ML estimates for real and hypothetical materials

When BaAgCuSiSe4 (I-4) is calculated with ML-r²SCAN+rVV10, the predicted E_gap is 0.9 eV.
We ran ML-r2SCAN on Zr2FeAl3 (P63/mmc) and found that its predicted E_gap is 0.0 eV.